orthorhombic C15H13NO (Pccm, orthorhombic) by ML-r2SCAN+rVV10 -> hole effective mass 6 m_0
monoclinic SrTe2 (Cc, monoclinic) by ML-r2SCAN+rVV10 -> E_form -1.3 eV/atom
Pnma NdRhO3(001) on P-3m1 BaMg2Bi2(10-11) by ML-r2SCAN+rVV10 (remark: this method failed a lab check) -> work per unit area to separate the interface into two free surfaces 1.5 J/m2
Imma Zn2SnO4(001) [spinel (100)] on I41/amd BaCu2O2(100) by ML-r2SCAN+rVV10 with HSE06 band edges -> valence band offset ΔEv (positive if lower in BaCu2O2) -1.4 eV
rhombohedral ZnPtF6 (R-3, rhombohedral) by ML-DFT-r2SCAN (remark: without LO-TO splitting) -> top zone-centre optical mode 616 1/cm
rhombohedral ZnTcO3 (R-3, rhombohedral), (10-17) facet, from the bulk band edges by ML-r2SCAN+U -> ionization energy 6.1 eV
NbVO4F2 (P31) by ML-r2SCAN+rVV10 -> conduction-band effective mass 1.8 m_0
tetragonal BaSr2Ti9Ir3 (P4/mmm, tetragonal) by ML-PBEsol + spin-orbit coupling -> electrical resistivity at 300 K 85 μΩ-cm